Machine-learning estimates for known or invented materials.

ML-DFT-r2SCAN run on Ca2Pt3InGe4 [Pmn21] finished: single-crystal elastic constant C66 = 29.5 GPa
ML-r²SCAN+rVV10 with HSE06 band edges run on Fm-3m KCl(110) on R-3m Bi2Te3(0001) finished: E_c(KCl) - E_c(Bi₂Te₃) = 4.32 eV
ML-DFT-r2SCAN run on orthorhombic Ba₄FeCr₂S₆F₄ [Pnma, orthorhombic] finished: valence band DOS mass = 11.8 m₀
ML-DFT-r2SCAN run on YAg3Ga [Fmm2] finished: imaginary part of the dielectric constant due to interband transitions at 5 eV = 6.15